Output of a DFT surrogate for materials that may not exist

crystal & method & remark & electron barrier [eV] \\
\hline
cubic Pt(100)/orthorhombic Cd$_2$GeAs$_4$(100) & ML-r2SCAN+rVV10 with HSE06 band edges & this method failed a lab check & 0.53 \\
orthorhombic ZrSi(111)/cubic NaCl(110) & ML-r2SCAN+rVV10 with HSE06 band edges & this method failed a lab check & 2.10 \\
tetragonal Pt$_2$Si(101)/cubic SrS(100) & ML-r2SCAN+rVV10 with HSE06 band edges & this method failed a lab check & 1.43 \\
cubic Pt(100)/orthorhombic Ca$_2$SnO$_4$(111) & ML-r2SCAN+rVV10 with HSE06 band edges & this method failed a lab check & 1.75 \\
Fm-3m Au(100) on R-3c LaAlO3(01-12) & ML-r2SCAN+rVV10 with HSE06 band edges & this method failed a lab check & 3.09 \\
rhombohedral Sb(01-15)/tetragonal AgInTe$_2$(110) & ML-r2SCAN+rVV10 with HSE06 band edges & this method failed a lab check & 0.23 \\
Fm-3m TiN(100) on F-43m ZnS(111)B, fit 2 & ML-r2SCAN+rVV10 with HSE06 band edges & this method failed a lab check & 0.87 \\
tetragonal MoSi$_2$(001)/cubic ZnGa$_2$O$_4$(100) & ML-r2SCAN+rVV10 with HSE06 band edges & this method failed a lab check & 0.61 \\
cubic Ag(110)/hexagonal GaN(10-10) & ML-r2SCAN+rVV10 with HSE06 band edges & this method failed a lab check & 1.35 \\
orthorhombic TiSi(001)/tetragonal InGaAs$_2$(100) [zincblende (110)] & ML-r2SCAN+rVV10 with HSE06 band edges & this method failed a lab check & -0.02 \\
orthorhombic Ni$_3$B(010)/monoclinic AlGa$_3$N$_4$(010) [wurtzite (11-20)] & ML-r2SCAN+rVV10 with HSE06 band edges & this method failed a lab check & 1.60 \\
tetragonal MoSi$_2$(001)/tetragonal CdZnTe$_2$(001) [zincblende (100)] & ML-r2SCAN+rVV10 with HSE06 band edges & this method failed a lab check & 0.75 \\
cubic VN(100)/Rb$_3$P(0001) (P6$_3$/mmc) & ML-r2SCAN+rVV10 with HSE06 band edges & this method failed a lab check & 0.39 \\
P63/mmc Ti2AlN(0001) on P63mc InN(0001)A & ML-r2SCAN+rVV10 with HSE06 band edges & this method failed a lab check & -0.42 \\
cubic Nb(100)/tetragonal AlInP$_2$(100) [zincblende (110)] & ML-r2SCAN+rVV10 with HSE06 band edges & this method failed a lab check & 1.04 \\
cubic TiIr$_3$(110)/tetragonal Ga$_2$AsP(100) [zincblende (110)] & ML-r2SCAN+rVV10 with HSE06 band edges & this method failed a lab check & 1.02 \\